Zr(0001) bonded to CeO₂(111) by ML-r2SCAN+rVV10 (remark: this method failed a lab check) -> work of separation 3.1 J/m²
Bi(0001) bonded to Al₂SiO₅(101) by ML-r2SCAN+rVV10 (remark: this method failed a lab check) -> work of separation 0.3 J/m²
bilayer Ta2NiS6 by ML-r2SCAN+rVV10 (remark: this method failed a lab check) -> work of separation 0.33 J/m²
hexagonal BaCa₂NdMg [P6₃/mmc, hexagonal] by ML-r2SCAN meta-GGA -> bulk modulus 19 GPa
Ir(111) bonded to AlF₃(101̄0) by ML-r2SCAN+rVV10 (remark: this method failed a lab check) -> work of separation 0.2 J/m²
double perovskite Sr₂NdBiO₆ by ML-r2SCAN meta-GGA -> hole mass 4 m_e
Ni5AlAs2 [Immm], neutral Ni vacancy, Ni-rich by ML-r2SCAN+rVV10 -> formation energy 0.6 eV
(101̄7)-oriented rhombohedral YNaO₂ surface [R3̄m, rhombohedral] by ML-r2SCAN meta-GGA -> ionization energy 4.3 eV
interface between Ga₃Sr and a-HfO₂ by ML-r2SCAN meta-GGA (remark: a learned potential made the glass; this method failed a lab check) -> effective work function 3.3 eV
monoclinic Be₅HgS₆ [C2/c, monoclinic] by ML-r2SCAN meta-GGA -> formation energy -1.0 eV/atom
(011̄2)-oriented trigonal Na₂Mg₂ZnInPt surface [P3m1, trigonal] by ML-r2SCAN meta-GGA -> surface energy 0.6 J/m2
cubic Ba₂InIrO₆ [Fm3̄m, cubic], O diffusion via vacancies, ion charge: -2, path: the easiest by ML-r2SCAN on a learned potential's paths -> migration barrier 1.3 eV
monoclinic Cs₄MoWO₈ [C2/m, monoclinic] by ML-r2SCAN meta-GGA -> shear modulus 8 GPa
Si-La-O-N glass (cation ratio Si:La = 83:17, N/(N+O) = 0.11) by ML-r2SCAN+rVV10 (remark: a learned potential made the glass) -> Young's modulus 80 GPa
AlAs/In0.75Al0.25P on GaAs(001) by ML-HSE06 + spin-orbit coupling (remark: this method failed a lab check) -> hole barrier from the first layer into the second 0.0 eV
Sn₀.₄₆Ge₀.₂₇Ga₀.₁₈Pb₀.₀₉Ox glass by ML-r2SCAN+rVV10 (remark: a learned potential made the glass) -> Young's modulus 93 GPa